Machine-learning estimates, not calculations

X1-La2SiO5(010) covered by cubic ZrRu(110) by ML-predicted r²SCAN+rVV10 (remark: this method failed a lab check: work of separation) → work of separation per unit area 1.43 J/m^2
rhombohedral HgIn(11-20) covered by cubic TiRu(100) by ML-predicted r²SCAN+rVV10 → work of separation per unit area 3.17 J/m^2
L12 NbIr3(111) covered by hexagonal Co(0001) by ML-predicted r²SCAN+rVV10 → work of separation per unit area 4.74 J/m^2
orthorhombic Ca3VN3(010) covered by tetragonal Ta2Ni(110) by ML-predicted r²SCAN+rVV10 (remark: this method failed a lab check: work of separation) → work of separation per unit area 2.83 J/m^2